Estimates for ideal, clean interfaces

compound & functional & remark & work of separation [J/m²] \\
\hline
Pd(001)/ScPO$_{4}$(100) interface & ML-estimated r2SCAN+rVV10 & this method failed a lab check: a work of adhesion's change between two substrates & 0.82 \\
P63/mmc TaS2(0001) on P213 RhSi(111) & ML-estimated r2SCAN+rVV10 & - & 1.61 \\
LaPb$_{3}$(110)/CuAl(11$\bar{2}$) & ML-estimated r2SCAN+rVV10 & - & 1.8 \\
R-3m Ti5Al2C3(0001) on Pm-3m BaNbO3(100) & ML-estimated r2SCAN+rVV10 & - & 2.69 \\
P63/mmc Zn(0001) on P63/mmc Tl(10-10) & ML-estimated r2SCAN+rVV10 & - & 0.88 \\
Pm-3m ThTe(110) on Fm-3m YP(100) & ML-estimated r2SCAN+rVV10 & - & 1.13 \\
β-Co(111)/hexagonal CdS(10$\bar{1}$0) & ML-estimated r2SCAN+rVV10 & this method failed a lab check: work of separation & 1.45 \\
Co$_{2}$Si(101)/hexagonal Co(0001) & ML-estimated r2SCAN+rVV10 & - & 4.51 \\
Ca$_{4}$Al$_{6}$O$_{13}$(100)/AgCl(100) & ML-estimated r2SCAN+rVV10 & - & 0.84 \\
NbO(110)/KDyS$_{2}$(10$\bar{1}$4) & ML-estimated r2SCAN+rVV10 & this method failed a lab check: work of separation & 1.26 \\
Fd-3m Y2Ti2O7(100) on Fm-3m SrO(100) & ML-estimated r2SCAN+rVV10 & - & 1.27 \\
BaZnO$_{2}$(01$\bar{1}$2)/ZnGa$_{2}$O$_{4}$(100) & ML-estimated r2SCAN+rVV10 & - & 2.16 \\